Surrogate-model predictions

- monoclinic HfO<sub>2</sub>, nearest-neighbor Ag<sub>Hf</sub>–Al<sub>Hf</sub> pair: surrogate HSE06 binding energy (positive if they attract) (between neutral defects) 1.35 eV
- zinc-blende SiGe, nearest-neighbor Ga<sub>Si</sub>–N<sub>Si</sub> pair, long-range-ordered alloy: surrogate HSE06 (remark: shallow levels aren't counted) transition level above valence band (-1/-2) 1.01 eV
- zinc-blende SiC, nearest-neighbor Pt<sub>C</sub>–V<sub>C</sub> pair: surrogate HSE06 binding energy (positive if they attract) (between neutral defects) 3.12 eV
- diamond-cubic Ge (space group Fd-3m), interstitial Cu diffusion, q = 0: ML-estimated HSE06 migration barrier 0.16 eV
- wurtzite GaN (space group P63mc), As on N's site next to interstitial Cr: ML-estimated HSE06 (remark: shallow levels aren't counted) transition level above valence band (+2/+1) 1.75 eV
- α-Al<sub>2</sub>O<sub>3</sub> (space group R-3c), nearest-neighbor Lu<sub>Al</sub>–Zr<sub>Al</sub> pair: estimated HSE06 binding energy (positive if they attract) (Lu_Al(0) + Zr_Al(0) → Lu_Al–Zr_Al(0)) 0.4 eV
- HfSiO4 (space group I41/amd), Ga on Si's site next to interstitial F: ML-HSE06 binding energy (positive if they attract) (Fermi level at mid-gap) -0.16 eV
- α-quartz SiO<sub>2</sub>, nearest-neighbor C<sub>O</sub>–V<sub>Si</sub> pair: ML-estimated HSE06 (remark: shallow levels aren't counted) transition level above valence band (-1/-2) 5.42 eV
- zinc-blende GaP (space group F-43m), nearest-neighbor Mg<sub>Ga</sub>–F<sub>i</sub> pair: estimated HSE06 (remark: shallow levels aren't counted) transition level above valence band (0/-2) 0.86 eV
- rutile SnO<sub>2</sub> (space group P4<sub>2</sub>/mnm), interstitial Si diffusion, q = 0: estimated r2SCAN migration barrier 0.8 eV
- cubic diamond (C), nearest-neighbor Cu<sub>i</sub>–Fe<sub>i</sub> pair: estimated HSE06 (remark: shallow levels aren't counted) transition level above valence band (+1/0) 3.21 eV
- β-Si<sub>3</sub>N<sub>4</sub> (space group P6<sub>3</sub>/m), interstitial I diffusion, q = +1: surrogate HSE06 migration barrier 0.26 eV
- baddeleyite (ZrO<sub>2</sub>), nearest-neighbor Cl<sub>O</sub>–N<sub>i</sub> pair: ML-predicted HSE06 (remark: shallow levels aren't counted) transition level above valence band (+3/+2) 1.76 eV
- 2H-MoS2 (space group P63/mmc), interstitial Cl next to interstitial Cu: ML-estimated HSE06 binding energy (positive if they attract) (Cl_i(0) + Cu_i(0) → Cl_i–Cu_i(0)) 0.92 eV
- zinc-blende GaAs (space group F-43m), nearest-neighbor Ni<sub>Ga</sub>–H<sub>i</sub> pair: surrogate HSE06 binding energy (positive if they attract) (between neutral defects) 2.05 eV
- zinc-blende ZnSe (space group F-43m), interstitial Mo diffusion, q = 0: ML-HSE06 migration barrier 0.96 eV